Machine-learning estimates, not calculations

crystal & theory & remark & interfacial work of separation [J/m²] \\
\hline
film of tetragonal CuMnAs(001) on tetragonal Cu$_2$CdSiTe$_4$(103) & estimated r2SCAN+rVV10 & this method failed a lab check: work of separation & 1.69 \\
I41/a CaMoO4(001) on R-3 BaSnF6(10-10) & estimated r2SCAN+rVV10 & - & 0.7 \\
film of cubic ScAl$_3$(110) on tetragonal HgI$_2$(001) & estimated r2SCAN+rVV10 & this method failed a lab check: work of separation & 1.42 \\
film of Heusler Co$_2$MnSn(100) on orthorhombic Y$_3$Ge$_5$(001) & estimated r2SCAN+rVV10 & - & 3.98 \\